compound & symmetry & theory & estimated bandgap energy [eV] \\
\hline
Ac$_{12}$Cu$_6$O$_{37}$Zn$_{13}$ & I2$_1$3 & ML-hybrid DFT (HSE06) & 2.8 \\